ML-r²SCAN gives Cu₂Mn₆Pb₃V₄Zn₃ (space group Cm) a minimum Drude plasma frequency over polarization directions of 1.6 eV.

ML-r²SCAN gives Au15PtSi4 (space group P4/mmm) a minimum Drude plasma frequency over polarization directions of 4.9 eV.

ML-r²SCAN predicts that Al₈Ca₃Y (space group P3m1) has a minimum Drude plasma frequency over polarization directions of 4.0 eV.

ML-r²SCAN gives InRh₂Sc₂ (space group Cmmm) a minimum Drude plasma frequency over polarization directions of 3.5 eV.

ML-r²SCAN gives Cu₃In₂Y (space group Cmcm) a minimum Drude plasma frequency over polarization directions of 3.5 eV.

ML-r²SCAN predicts that Sr2CaCo3Pt2 (space group P4/m) has a minimum Drude plasma frequency over polarization directions of 1.9 eV.

ML-r²SCAN gives Hf3Au4P3 (space group Pnma) a minimum Drude plasma frequency over polarization directions of 2.0 eV.

ML-r²SCAN gives As₇Cu₃Ge₃TiZr (space group I-42d) a minimum Drude plasma frequency over polarization directions of 1.5 eV.